Approximate values from a learned model for possibly hypothetical materials:

In8NP7 in F-43m was studied in ML-hybrid DFT (HSE06), where its estimated E_g equals 0.45 eV. Within an ML model of an optimally tuned hybrid with spin-orbit coupling, UAl2O5 in Cmcm is found to have an estimated E_g of 3.49 eV. Within ML-GW (G0W0@r2SCAN), Sr7LaCu28Sn4O24 in P21212 is found to have an estimated E_g of 0.49 eV. Ta2Mn2Mg2O9 in P-3c1 was studied in ML-hybrid DFT (HSE06), where its estimated E_g equals 4.30 eV. Within ML-hybrid DFT (HSE06), K6Rb3Ta2NbPo12 in Pmmm is found to have an estimated E_g of 1.23 eV. Within ML-hybrid DFT (HSE06), LiTiPt3Be13 in P3m1 is found to have an estimated E_g of 0.00 eV. Within ML-HSE06+D3, C10H18N2O2 in P-1 is found to have an estimated E_g of 6.02 eV. CsBaB3O6 in P321 was studied in ML-hybrid DFT (HSE06), where its estimated E_g equals 5.74 eV. Sr2YTaO6 in P21/c was studied in ML-G0W0 with spin-orbit coupling, where its estimated E_g equals 6.10 eV. C7F4N3OTl in P2_1/c was studied in ML-hybrid DFT (HSE06), where its estimated E_g equals 3.54 eV. magnesium pyrophosphate in P2_1/c was studied in ML-GW (G0W0@r2SCAN), where its estimated E_g equals 9.36 eV. Within ML-hybrid DFT (HSE06), In8Te4Se3O3 in C2/m is found to have an estimated E_g of 0.11 eV. VPb2O2F2 in C2 was studied in ML-GW (G0W0@r2SCAN), where its estimated E_g equals 1.77 eV. Within ML-hybrid DFT (HSE06), Zn2PCl in I-42d is found to have an estimated E_g of 2.96 eV. Within ML-hybrid DFT (HSE06), Ga2SiTe in I-42d is found to have an estimated E_g of 1.42 eV. Within ML-hybrid DFT (HSE06), VLiRb2Cl6 in C2/m is found to have an estimated E_g of 2.98 eV. Pd2CoF6 in P4_2/mnm was studied in ML-hybrid DFT (HSE06), where its estimated E_g equals 3.01 eV. Within ML-hybrid DFT (HSE06), Cu2NaAsS4 in Pmn2_1 is found to have an estimated E_g of 1.81 eV. Within ML-hybrid DFT (HSE06), Rb2NaTaS4 in Fddd is found to have an estimated E_g of 3.70 eV. Within ML-DD-r2SCANH with spin-orbit coupling, Ti4BiSr2KO12 in Pmm2 is found to have an estimated E_g of 3.97 eV. LuKCs2I6 in Fm-3m was studied in ML-hybrid DFT (HSE06), where its estimated E_g equals 4.60 eV. Within ML-hybrid DFT (HSE06), CoSc16Si15O56 in R-3m is found to have an estimated E_g of 2.60 eV. Within ML-hybrid DFT (HSE06), ZnCo3I4O14 in P2_1/c is found to have an estimated E_g of 3.93 eV. Within ML-DD-r2SCANH with spin-orbit coupling, BeFr2GeS4 in Fddd is found to have an estimated E_g of 4.87 eV. Within ML-hybrid DFT (HSE06), InCuGe2P4 in P-42_1m is found to have an estimated E_g of 0.78 eV. WK3S4 in Pnma was studied in ML-hybrid DFT (HSE06), where its estimated E_g equals 0.88 eV. Within ML-DD-RSH-CAM with spin-orbit coupling, Ta2BeN4 in Cmcm is found to have an estimated E_g of 1.19 eV. Within ML-hybrid DFT (HSE06), ThWO4 in P-1 is found to have an estimated E_g of 1.58 eV. Within ML-hybrid DFT (HSE06), C6H5FN2O2 in P-1 is found to have an estimated E_g of 3.77 eV. Within ML-hybrid DFT (HSE06), Zn2HgO3 in P2_1 is found to have an estimated E_g of 1.61 eV. Within ML-DD-r2SCANH with spin-orbit coupling, SrZnAsF in P4/nmm is found to have an estimated E_g of 1.66 eV. Within ML-hybrid DFT (HSE06), stannous chloride in Pnnm is found to have an estimated E_g of 3.52 eV.